- Ba3Sc2Al2Te4S5 (space group Cmc21): ML-r2SCAN+rVV10 predicted band gap 1.54 eV
- amorphous Ge15As17S62Se6: ML-r2SCAN+rVV10 (remark: a learned potential made the glass) formation energy E_f -0.14 eV atom⁻¹
- Ir(111)/anti-CdI2-type Nb2C(0001) stack: ML-r2SCAN+rVV10 (remark: this method failed a lab check) work of separation W_sep 6.28 J m-2
- CdBi2Te4 (space group #166): ML-r2SCAN+rVV10 (remark: without LO-TO splitting) top zone-centre optical mode 146 cm-1